# Predictions of a model fitted to DFT (not simulated directly)

1. BiSr4As2 in I-42d, single Bi ↔ Sr site swap, charge: 0: ML-r²SCAN+rVV10 energy required to interchange two atoms on nearby lattice sites 3.3 eV
2. C5H5ClN4 in Cmce: ML-HSE06 hybrid DFT estimated band gap 3.9 eV
3. orthorhombic calcium titanate (100) contacted by trigonal tantalum hemicarbide (0001): ML-r²SCAN+rVV10 with HSE06 band edges (remark: this method failed a lab check) n-type Schottky barrier 0.2 eV
4. Bi2OS2 in P4/nmm, interstitial H: an ML model of the study of a defect (r²SCAN+rVV10, against HSE06's band edges) (remark: further charges may be stable) E_form (mid-gap Fermi level, growth conditions favoring the defect) 0.5 eV
5. Si2Te3S in Cm, missing S atom: ML-DD-RSH-CAM (remark: further charges may be stable) charge-state transition level (0/-) referenced to the VBM 2.0 eV
6. cubic gallium antimonide (110) contacted by hexagonal NdGa2(10-12): ML-r²SCAN+rVV10 with HSE06 band edges (remark: this method failed a lab check; 4f levels left out) n-type Schottky barrier 0.5 eV
7. Nd9Ba8Te18 in I-43m: ML-r²SCAN+rVV10 E_f -1.9 eV per atom
8. Mn4Ti5 in P-31m, neutral missing Ti atom, Ti-rich: ML-r2SCAN meta-GGA E_f 2.2 eV